ML-r2SCAN meta-GGA gives largely disordered Al3Ir on amorphous Al2O3 (remark: a learned potential made the glass) a unrelaxed work of separation of 2.31 J/m².